Learned estimates of DFT results for known or invented materials (not first-principles results)

[ML-r2SCAN] tetragonal MgBi2O4 (P42/mbc, tetragonal) (remark: without LO-TO splitting): top zone-centre optical mode = 678 cm^-1
[ML-r²SCAN+rVV10 with HSE06 band edges] F-43m ZnS(110) on Cmcm BaPdS2(110): valence-band edge of ZnS above that of BaPdS2 = -0.98 eV
[ML-r2SCAN] cubic MoMnFe4 (F-43m, cubic): plasma energy = 3.36 eV
[ML-r²SCAN+rVV10] 1L-PdSe2 in contact with NbN(100): W_ad (unrelaxed) = 2.61 J/m2
[an ML model of a dielectric-dependent hybrid + spin-orbit coupling] β-Al1.25In0.25Ga0.5O3/β-(Al0.75In0.25)2O3 interface, strained to β-Al0.25Ga1.75O3 (001) (remark: this method failed a lab check): valence-band edge of β-Al1.25In0.25Ga0.5O3 above that of β-Al1.5In0.5O3 = 0.02 eV
[ML-r²SCAN+rVV10] F-43m GaP(110) on Fm-3m Ag(111), fit 2 (remark: this method failed a lab check): interfacial work of separation = 1.22 J/m2
[ML-r²SCAN+D4] tetragonal YVTe4 (I41/a, tetragonal): estimated E_g = 0.00 eV
[ML-r²SCAN+rVV10] monoclinic BaGeTe2 (P21/m, monoclinic): average lattice thermal conductivity κ_L at 300 K without isotope scattering (Boltzmann transport equation, r2SCAN) = 0.78 W m-1 K-1
[ML-r2SCAN] orthorhombic EuAu (Pnma, orthorhombic): K_0 = 51.4 GPa
[ML-r²SCAN+rVV10] monoclinic Cs2ThS3 (C2/m, monoclinic) (remark: without LO-TO splitting): top zone-centre optical mode = 286 cm^-1
[ML-HSE06] orthorhombic C5H8FNO2 (P212121, orthorhombic), O(F) center (remark: further charges may be stable): acceptor ionization energy (−/0) = 2.73 eV
[ML-r²SCAN+rVV10 with HSE06 band edges] 1L-h-BN in contact with Ni(111) (remark: this method failed a lab check): Schottky barrier to the conduction band = 2.07 eV